Estimates for ideal, clean interfaces

With estimated r2SCAN+rVV10, we obtain for MnPt(101)/Cd(10-10) an interfacial work of separation of 2.02 J m⁻².
Calculations on Ti(0001)/MnPt(001) with estimated r2SCAN+rVV10 yield an interfacial work of separation of 4.62 J m⁻².
Calculations on Al(001) on AlPO4(10−12) (berlinite structure) with estimated r2SCAN+rVV10 (remark: this method failed a lab check: a work of adhesion's change between two substrates) yield an interfacial work of separation of 0.71 J m⁻².
Calculations on Pd2Ge(10-10)/HfN(100) with estimated r2SCAN+rVV10 yield an interfacial work of separation of 2.71 J m⁻².